Surrogate-model predictions

Calculations on the Sr–C complex (Sr<sub>Cu</sub>–C<sub>O</sub>) in cuprite copper(I) oxide with ML-predicted DFT-HSE06 yield a binding energy of the complex (> 0 is attractive) for Fermi energy at the valence band edge of 0.37 eV. With ML-predicted DFT-HSE06, we obtain for the W–B complex (W<sub>Sn</sub>–B<sub>Sn</sub>) in rutile tin dioxide in P4<sub>2</sub>/mnm a binding energy of the complex (> 0 is attractive) for (B<sub>Sn</sub>–W<sub>Sn</sub>)<sup>0</sup> from B<sub>Sn</sub><sup>-</sup> + W<sub>Sn</sub><sup>+</sup> of 0.79 eV. Calculations on the Sn–P complex (Sn<sub>Al</sub>–P<sub>Al</sub>) in wurtzite aluminum nitride with surrogate DFT-HSE06 yield a binding energy of the complex (> 0 is attractive) for (P<sub>Al</sub>–Sn<sub>Al</sub>)<sup>-</sup> from P<sub>Al</sub><sup>0</sup> + Sn<sub>Al</sub><sup>-</sup> of 1.2 eV. With ML-estimated DFT-HSE06, we obtain for Fe on Hf's site next to Mg on Hf's site in HfO2 in Pca21 a binding energy of the complex (> 0 is attractive) for (Fe<sub>Hf</sub>–Mg<sub>Hf</sub>)<sup>2+</sup> from Fe<sub>Hf</sub><sup>+</sup> + Mg<sub>Hf</sub><sup>+</sup> of 0.37 eV.